# Neural-network predictions for materials that may not exist (not simulated directly)

GaTl3Se3 (P21/m) / ML-hybrid DFT (HSE06) / ε_∞ 8.8
UCd2O4 (C2/c) / ML-r2SCAN and HSE06 / ε_∞ 5.22
Mg3Si3SbP6Br (P-1) / ML-DFT (r2SCAN) / ε_∞ 7.87
TiCr3K3O8 (R-3m) / ML-hybrid DFT (HSE06) / ε_∞ 3.83
NaPN2 (I-42d) / ML-DFT (r2SCAN) / r2SCAN electronic dielectric constant 3.78
Y3SbO7 (I-42d) / ML-DFT (r2SCAN) / r2SCAN electronic dielectric constant 3.91
Co3Mg3Rb3H4O11 (P-1) / ML-DFT (r2SCAN) / ε_∞ 3.34
Zn4Gd8Sr5O21 (I4/m) / ML-r2SCAN and HSE06 / ε_∞ 3.90
AlZnSiP3 (Cm) / ML-DFT (r2SCAN) / ε_∞ 8.7
VTaSr2P2O11 (P21/c) / ML-hybrid DFT (HSE06) / ε_∞ 3.16
SrO2 (I4/mmm) / ML-r2SCANh / ε_∞ 2.97
MnO2 (C2/c) / ML-DFT (r2SCAN) / r2SCAN electronic dielectric constant 8.2
Al2SeF4 (Cmcm) / ML-DFT (r2SCAN) / ε_∞ 2.88
Sc4O4SeS2 (Amm2) / ML-DFT (r2SCAN) / ε_∞ 7.33
CeAl2PuO6 (C2) / ML-r2SCAN+U and HSE06 / ε_∞ 4.28
Ba2NbMoO6 (C2/m) / ML-hybrid DFT (HSE06) / ε_∞ 5.86